- MgSr2P2 (space group Ibam, No. 72): ML-r2SCAN + spin-orbit coupling linear spin-splitting coefficient of the conduction band 0.000 eV Å